| Crystal | Space group | Theory | Remark | Result |
|---|---|---|---|---|
| Sr7Na2H9Br3Cl4 | P-1 | ML-r²SCAN | without LO-TO splitting | highest Γ-point phonon frequency 1060 1/cm |
| RuRh2Os(112) slab | I4/mmm | ML-r²SCAN | - | E_ads of NH3 (r2SCAN) -1.21 eV |